All results below come from a machine-learned surrogate that estimates what the named method would give; none is a calculation or measurement. Some random noise has been added.

In this work, the segregation energy per dopant atom for a single Co interstitial at the junction of amorphous In0.8Nb0.2O1.7 and Si(001) (remark: an idealized interface; a learned potential made the glass) at the ML-predicted r2SCAN level is -0.92 eV.
With the ML-predicted r2SCAN functional, the best-site segregation energy (interface minus semiconductor interior) for a single Ru interstitial where Li meets Ge(001) (remark: an idealized interface) works out to -0.8 eV.
This section concerns substitutional C on the Ge site at the interface of C49-TiSi2 on Ge(111) (remark: an idealized interface), whose segregation energy (energy change on moving the dopant from inside the semiconductor to its most stable interface site) in ML-predicted r2SCAN is -0.6 eV.
Result for the amorphous Hf0.6Mg0.4O1.6/Si(001) interface with one Bi atom in place of a host Si atom (remark: an idealized interface; a learned potential made the glass), ML-predicted r2SCAN level, best-site segregation energy: -0.8 eV.
Method: ML-predicted r2SCAN; property: segregation energy; structure: the amorphous Hf0.9Si0.1O1.45N0.36/SiGe(001) interface with substitutional Sn (remark: an idealized interface; a learned potential made the glass); value: -0.1 eV.
Turning to an interstitial F atom located at the Si(111)/Ni2B boundary (remark: an idealized interface), the ML-predicted r2SCAN best-site segregation energy (interface minus semiconductor interior) amounts to -0.9 eV.
ML-predicted r2SCAN | Zn on a host lattice site sitting between the PdGa5 film and the Si(110) surface (remark: an idealized interface) | interfacial segregation energy (energy at the preferred interface site, taking the semiconductor interior as zero) | -1.71 eV
ML-predicted r2SCAN puts the segregation energy per dopant atom for the B_i defect located at the SiGe(110)/Ir2Si boundary (remark: an idealized interface) at -2.3 eV.
Density functional theory with ML-predicted r2SCAN puts the dopant segregation energy (positive if the dopant prefers the semiconductor interior to every interface site) for an extra vanadium atom between lattice sites at the boundary between Si(111) and a film of TiOs (remark: an idealized interface) at -1.89 eV.
Next is a single C atom replacing Si sitting between the Tl film and the Si(001) surface (remark: an idealized interface), where ML-predicted r2SCAN puts the bulk-to-interface segregation energy at about 0.08 eV.
For reference, the ML-predicted r2SCAN interface segregation energy for interstitial Cu sitting between the Na (bcc) film and the Si(001) surface (remark: an idealized interface) is about -0.67 eV.
The entry for Se on a host lattice site at the boundary between Si(111) and a film of Hf5Si3 (remark: an idealized interface) records the ML-predicted r2SCAN segregation energy as about -2.0 eV.
Note that the ML-predicted r2SCAN dopant segregation energy (positive if the dopant prefers the semiconductor interior to every interface site) for one Hf atom in an interstitial position placed at the ScGe-on-Si(110) interface (remark: an idealized interface) is about -3.1 eV.
Within the ML-predicted r2SCAN approximation, the segregation energy (best interface site versus semiconductor bulk, negative values favour pile-up) for a single Hf interstitial at the amorphous Zr0.9Y0.1O1.95/Si(001) interface (remark: an idealized interface; a learned potential made the glass) takes the value -1.7 eV.
Evaluating the bulk-to-interface transfer energy (dopant energy at the best interface site minus that in the semiconductor) for an interstitial Mo atom sitting between the Sr5Si3 (relaxed from COD 8101453) film and the SiGe(001) surface (remark: an idealized interface) with ML-predicted r2SCAN gives -1.22 eV.
The ML-predicted r2SCAN prediction for the segregation energy (energy change on moving the dopant from inside the semiconductor to its most stable interface site) of Ag at an interstitial site at the boundary between Ge(001) and a film of HfRh (remark: an idealized interface) is -1.4 eV.
Question: For YIn on Ge(110) with interstitial Al at the interface (remark: an idealized interface), what is the dopant segregation energy (best interface site relative to the semiconductor interior, negative if the interface is preferred) in ML-predicted r2SCAN? Answer: -2.9 eV.
